formula, symmetry, case, functional, result
InAs(110) [F-43m]/ScN(100) [Fm-3m] heterointerface, -, -, ML-r2SCAN+rVV10 with HSE06 band edges, electron barrier from the substrate into the film -0.49 eV
P63/mmc PtSb(10-11) on Im-3 CoSb3(110), -, -, ML-r2SCAN+rVV10, minimum atom–atom distance between film and substrate 2.44 Å
Zn5Cd5S6O4, C2, temperature: 300 K, ML-r²SCAN, phonon frequency below which 90% of the heat is carried 85 cm⁻¹
(011)-oriented RbCuF3 surface, P21/c, -, ML-r²SCAN, predicted electronic band gap of the surface 0.89 eV
TlRa2TaO6, I4/m, -, ML-r2SCAN + spin-orbit coupling, r2SCAN gap with SOC 2.47 eV
La4Ni3Ag, Pmm2, -, ML-r²SCAN, imaginary part of the dielectric function at 633 nm 20.2
RhIrZn6, Pmm2, -, ML-r²SCAN, ε2^inter(0.5 eV) 53
Mg3Sc6SnS13, C2/m, -, ML-r2SCAN + spin-orbit coupling, spin-splitting coefficient αVB 0.0000 eV Å